HfO2 (space group Pca21, #29), substitutional Al on the Hf site by ML-r2SCAN with HSE06 band edges (remark: further charges may be stable) -> transition level ε(0/1−) measured from the VBM 1.1 eV
Cu6Hg3P4S12 (space group R3), Cu vacancy by ML-r2SCAN with HSE06 band edges (remark: further charges may be stable) -> transition level ε(0/1−) measured from the VBM 0.1 eV
BiAl31N32 (space group P-43m, #215), substitutional C on the N site by ML-HSE06 hybrid DFT (remark: further charges may be stable) -> transition level ε(0/1−) measured from the VBM 0.8 eV
GaAl7O12 (space group R-3), Mn on Ga's site by ML-r2SCAN with HSE06 band edges (remark: further charges may be stable) -> transition level ε(0/1−) measured from the VBM 4.2 eV
Mg2ZnS3 (space group Cc, #9), substitutional Li on the Mg site by ML-r2SCAN with HSE06 band edges (remark: further charges may be stable) -> transition level ε(0/1−) measured from the VBM 1.0 eV
ordered In0.5Al0.5P (space group I-42d, #122), antisite P on the In sublattice by ML-r2SCAN with HSE06 band edges (remark: further charges may be stable) -> transition level ε(0/1−) measured from the VBM 2.0 eV
BaAgGeF7 (space group P21/m), F vacancy by ML-HSE06 hybrid DFT (remark: further charges may be stable) -> transition level ε(0/1−) measured from the VBM 3.2 eV
Na6MgO4 (space group P63mc, #186), native Na interstitial by ML-HSE06 hybrid DFT (remark: further charges may be stable) -> transition level ε(0/1−) measured from the VBM 4.0 eV
C6H13Cl2CoN5O4 (space group P-1, #2), native O interstitial by ML-r2SCAN with HSE06 band edges (remark: further charges may be stable) -> transition level ε(0/1−) measured from the VBM 2.2 eV
NaIn3Te2 (space group C2/m, #12), missing Na atom by ML-r2SCAN with HSE06 band edges (remark: further charges may be stable) -> transition level ε(0/1−) measured from the VBM 0.0 eV
TiFeRuSi (space group F-43m, #216), substitutional Ga on the Si site by ML-HSE06 hybrid DFT (remark: further charges may be stable) -> transition level ε(0/1−) measured from the VBM 0.0 eV
Al4CaSe7 (space group Pc, #7), antisite Al on the Ca sublattice by ML-DD-RSH-CAM (remark: further charges may be stable) -> transition level ε(0/1−) measured from the VBM 2.7 eV